formula  theory  valence band discontinuity ΔE$_v$ (positive if higher in Cu$_2$ZnSnSe$_4$) [eV]
Cu$_2$ZnSnSe$_4$(100)/NaMgF$_3$(010) heterojunction  ML-r2SCAN+rVV10 with HSE06 band edges  4.02